Surrogate-model predictions

estimated r²SCAN+rVV10 gives a film of Ti2N(111) on CsAgO(110) (remark: this method failed a lab check: work of separation) a W_sep of 2.6 J/m².